ML-r2SCAN predicts that La3Rh2Ag2 [Cmmm] has a R(633 nm) of 53 %. ML-r2SCAN gives Ti6AuZn5 [Cmmm] a R(633 nm) of 52 %. ML-r2SCAN gives Co9GaZr2 [P4/mmm, no. 123] a R(633 nm) of 60 %. ML-r2SCAN gives Pd5Ag4Si [P4/mmm] a R(633 nm) of 62 %.